trigonal Mg2Ni2Pt in P3m1, trigonal by ML-r2SCAN meta-GGA => product of resistivity and electron mean free path along the least favourable axis 16.2 ×10⁻¹⁶ Ω m²
orthorhombic AgAlS4Sn in Imma, orthorhombic by ML-r2SCAN meta-GGA => Debye characteristic temperature 312 K